compound & space group & case & method & formation energy of a close antisite pair [eV] \\
\hline
orthorhombic K2InBi & Pbcm, No. 57 & paired Bi-on-K and K-on-Bi antisites, charge: 0 & ML-r2SCAN+rVV10 & 1.84 \\